Machine-learning estimates.

Calculations on barium zinc orthosilicate (Cm) with ML-r²SCAN yield a cohesive energy of 5.56 eV/atom.
Calculations on Rb2GeTe4 (P-1) with ML-r2SCAN+rVV10 yield a cohesive energy of 2.91 eV/atom.
With ML-r2SCAN+rVV10, we obtain for C12H12O3SW (P-1) a cohesive energy of 5.05 eV/atom.
Calculations on Sr16Pd15HfO48 (R-3) with ML-r²SCAN yield a cohesive energy of 4.71 eV/atom.
Calculations on Rb3LiTh2Se6 (C2/m) with ML-r2SCAN+rVV10 yield a cohesive energy of 4.57 eV/atom.
With ML-r²SCAN, we obtain for La6Ge6Te4Ru3Rh21 (P3m1) a cohesive energy of 5.37 eV/atom.
Calculations on ordered Cd0.2Zn0.8Se (I-4m2) with ML-r²SCAN yield a cohesive energy of 2.76 eV/atom.
With ML-r²SCAN, we obtain for AgHg2AlS4 (Pmn21) a cohesive energy of 2.93 eV/atom.
Calculations on BiSc4Ti3NbO16 (P-1) with ML-r²SCAN yield a cohesive energy of 6.65 eV/atom.
Calculations on K4Ca3N2F4 (P-6m2) with ML-r2SCAN+rVV10 yield a cohesive energy of 3.97 eV/atom.
Calculations on K3TeS2Cl (P4122) with ML-r2SCAN+rVV10 yield a cohesive energy of 3.11 eV/atom.
Calculations on YAgZnAs2 (P3m1) with ML-r2SCAN+rVV10 yield a cohesive energy of 3.81 eV/atom.
With ML-r²SCAN, we obtain for YTi4Ir5 (P4/mmm) a cohesive energy of 6.80 eV/atom.
Calculations on Si15H10BrFO (P-1) with ML-r2SCAN+rVV10 yield a cohesive energy of 3.88 eV/atom.
With ML-r²SCAN, we obtain for NdTiSnN (P21) a cohesive energy of 5.42 eV/atom.
Calculations on Nb4Zn4Te11Pb6S15 (P-1) with ML-r2SCAN+rVV10 yield a cohesive energy of 3.78 eV/atom.